ML estimates for known or invented materials.

According to ML-HSE06, MnIn2CrSe6 [C2/c] has a predicted band-gap energy of 0.06 eV.
According to ML-HSE06, monoclinic C17H11ClO2 [P2_1, monoclinic] has a predicted band-gap energy of 3.25 eV.
At the ML-GW (G0W0 from r2SCAN) level, SiPS [C2] shows a predicted band-gap energy of 3.24 eV.
At the ML-HSE06 level, triclinic MgCr2(P2O7)2 [P-1, triclinic] shows a predicted band-gap energy of 4.63 eV.